Machine-learning estimates, not calculations

Q: What does surrogate HSE06 give for Al on Hf's site next to Mn on Hf's site in monoclinic HfO2 (P21/c)?
A: The pairing energy for EF = Ev + Eg/2 (positive = bound) is 0.06 eV.

Task: estimate the surrogate HSE06 result for the (C_O + V_O) complex in cubic Sc2O3 (remark: shallow levels aren't counted).
Answer: (3+/2+) level relative to the valence band maximum 2.59 eV

Task: estimate the surrogate HSE06 result for Mo on Zr's site next to interstitial Cr in monoclinic ZrO2 (P21/c).
Answer: pairing energy for Fermi level at the host's own trapped hole's level (positive = bound) -1.02 eV

Task: estimate the ML-estimated r²SCAN result for Mn migration by the interstitial mechanism in Si2N2O (Cmc21) (orthorhombic, charge +2).
Answer: migration barrier 0.4 eV

Task: estimate the estimated HSE06 result for the (Ge_Al + Re_Al) complex in AlN (remark: shallow levels aren't counted).
Answer: (0/-) level relative to the valence band maximum 4.73 eV

Q: What does estimated HSE06 give for the (Be_i + Na_i) complex in MgO (remark: shallow levels aren't counted)?
A: The (3+/+) level relative to the valence band maximum is 4.87 eV.

Task: estimate the surrogate HSE06 result for the (Co_Ge + N_i) complex in Ge.
Answer: pairing energy for (Co_Ge–N_i)⁰ from Co_Ge⁰ + N_i⁰ (positive = bound) 1.12 eV

Task: estimate the surrogate HSE06 result for B on La's site next to interstitial F in rhombohedral LaAlO3 (R-3c) (remark: shallow levels aren't counted).
Answer: (-/3-) level relative to the valence band maximum 4.64 eV

Q: What does surrogate HSE06 give for the (N_O + Fe_i) complex in low quartz (SiO2) (remark: shallow levels aren't counted)?
A: The (0/-) level's depth below the conduction band minimum is 1.77 eV.

Task: estimate the ML-predicted HSE06 result for the (Y_Ga + Ga_i) complex in GaN (remark: shallow levels aren't counted).
Answer: (3+/+) level relative to the valence band maximum 2.32 eV

Q: What does estimated HSE06 give for the (Si_Ga + Y_Ga) complex in monoclinic Ga2O3?
A: The pairing energy for (Si_Ga–Y_Ga)⁺ from Si_Ga⁺ + Y_Ga⁰ (positive = bound) is 0.1 eV.

Task: estimate the surrogate HSE06 result for the (Bi_Si + Co_i) complex in 4H-SiC.
Answer: pairing energy for (Bi_Si–Co_i)⁰ from Bi_Si⁻ + Co_i⁺ (positive = bound) 0.99 eV

Q: What does ML-estimated HSE06 give for N on C's site next to interstitial Cr in C (Fd-3m) (remark: shallow levels aren't counted)?
A: The (+/0) level relative to the valence band maximum is 3.59 eV.

Q: What does surrogate HSE06 give for the (C_i + F_i) complex in GaP?
A: The pairing energy for (C_i–F_i)⁰ from C_i⁺ + F_i⁻ (positive = bound) is 1.39 eV.

Q: What does estimated HSE06 give for the (O_N + S_N) complex in beta-Si3N4 (remark: shallow levels aren't counted)?
A: The (2+/0) level's depth below the conduction band minimum is 2.72 eV.

Task: estimate the surrogate r²SCAN result for migration of the I interstitial in tetragonal SrTiO3 (singly negative).
Answer: migration barrier 1.57 eV